ML-r²SCAN+rVV10 shifted to the HSE06 gap predicts that HgAuBr₃ (space group No. 8) has a refractive index at long wavelengths of 2.26.

ML-r²SCAN+U shifted to the HSE06 gap gives YFeTeO₆ (space group No. 163) a refractive index at long wavelengths of 1.94.

ML-r²SCAN shifted to the HSE06 gap gives MgNbRuIn (space group No. 216) a refractive index at long wavelengths of 5.18.

ML-r²SCAN+U shifted to the HSE06 gap gives Ca₂NiPoO₆ (space group No. 14) a refractive index at long wavelengths of 2.24.

ML-r²SCAN shifted to the HSE06 gap gives Zn₃Be₂O₅ (space group No. 5) a refractive index at long wavelengths of 1.84.

ML-r²SCAN+rVV10 shifted to the HSE06 gap gives Rb₅OBr₂Cl (space group No. 71) a refractive index at long wavelengths of 1.590.

ML-r²SCAN+rVV10 shifted to the HSE06 gap gives S₁₄H₉ClN₂ (space group No. 4) a refractive index at long wavelengths of 2.04.

ML-r²SCAN shifted to the HSE06 gap gives CuPt2S4 (space group P2/m) a refractive index at long wavelengths of 3.84.

ML-r²SCAN+rVV10 shifted to the HSE06 gap predicts that Al₁₀Si₂O₁₉ (space group No. 6) has a refractive index at long wavelengths of 1.61.

ML-r²SCAN shifted to the HSE06 gap gives Y4CoAl3O12 (space group Im-3m) a refractive index at long wavelengths of 2.00.

ML-r²SCAN shifted to the HSE06 gap predicts that SnAsSe (space group No. 29) has a refractive index at long wavelengths of 3.85.

ML-r²SCAN+rVV10 shifted to the HSE06 gap predicts that C₁₁H₁₁FBr₄O (space group No. 2) has a refractive index at long wavelengths of 1.76.